Predictions of a model fitted to DFT (not first-principles results).

## NiHfO3 (space group R-3)
ML-HSE results
static dielectric constant κ: 14.3